Sr3Li12V10P15 (space group P21/m) by ML-r2SCAN => plasma frequency 0.99 eV
monoclinic YAg5Se4 (space group P2/c) by ML-GW (G0W0 from r2SCAN) => estimated band gap Eg 0.92 eV
InAlAs (43.75% In)/In0.5625Al0.0625Ga0.375P, pseudomorphic on InP(001) by ML-HSE06 with spin–orbit coupling (remark: this method failed a lab check) => conduction-band offset (In0.5625Al0.0625Ga0.375P minus In0.4375Al0.5625As) -0.11 eV
Ag(100) contact on RbHoS2(0001) by ML-r2SCAN+rVV10 with HSE06 band edges (remark: this method failed a lab check; 4f levels left out) => Schottky barrier to the conduction band 2.96 eV
Os(0001) on ZnF2(100) (rutile structure) by ML-r2SCAN+rVV10 with HSE06 band edges => Schottky barrier to the conduction band 2.23 eV
monoclinic Ba2ScNbO6 (space group P21/c), Sc_Nb defect, in the growth that favours it most by ML-r2SCAN with HSE06 band edges (remark: further charges may be stable) => energy of defect formation with the Fermi level at the gap centre -0.65 eV
Li2NiSiO4 (space group Pmn21), Si migration by the vacancy mechanism, charge: 3, path: the easiest by ML-r2SCAN on a learned potential's paths => barrier height for migration 2.27 eV
orthorhombic MgNbSb2 (space group Pca21) by ML-r2SCAN+rVV10 => E_f -0.30 eV/atom